This thesis concerns MgZrNb2S8 (P2/c), which has an ML-estimated static dielectric constant of 39.5.